Learned estimates of DFT results for possibly hypothetical materials (not simulated directly)

When glassy Si0.49Al0.27Y0.24O1.745 is calculated with ML-r2SCAN (remark: a learned potential made the glass), the formation energy is -3.19 eV/atom.
When glassy La0.62Si0.34Ti0.04O1.69 is calculated with ML-r2SCAN (remark: a learned potential made the glass), the formation energy is -3.47 eV/atom.
When amorphous Si43Al27Sr26Ti4 oxynitride with 34% N is calculated with ML-r2SCAN (remark: a learned potential made the glass), the formation energy is -2.45 eV/atom.
We ran ML-r2SCAN on glassy Si0.74Ta0.26OxNy (N/(N+O) = 0.22) (remark: a learned potential made the glass) and found that its formation energy is -2.41 eV/atom.
When glassy Si0.41Al0.33Ta0.26OxNy (N/(N+O) = 0.06) is calculated with ML-r2SCAN (remark: a learned potential made the glass), the formation energy is -2.84 eV/atom.
When glassy Ge36Sb15Te49 is calculated with ML-r²SCAN+D3 (remark: a learned potential made the glass), the formation energy is 0.05 eV/atom.
We ran ML-r²SCAN+D3 on glassy As32Ge28Se40 (remark: a learned potential made the glass) and found that its formation energy is -0.05 eV/atom.
When glassy Si0.78Al0.14Y0.08OxNy (N/(N+O) = 0.36) is calculated with ML-r2SCAN (remark: a learned potential made the glass), the formation energy is -2.25 eV/atom.
We ran ML-r2SCAN on glassy Si0.8La0.08Al0.08Ti0.04O1.92 (remark: a learned potential made the glass) and found that its formation energy is -3.01 eV/atom.
When amorphous Si89Mg11 oxynitride with 22% N is calculated with ML-r2SCAN (remark: a learned potential made the glass), the formation energy is -2.42 eV/atom.
When amorphous Ta50Al30Si20 oxide is calculated with ML-r2SCAN (remark: a learned potential made the glass), the formation energy is -2.98 eV/atom.
We ran ML-r²SCAN+D3 on glassy As8S38Sb14Se40 (remark: a learned potential made the glass) and found that its formation energy is -0.02 eV/atom.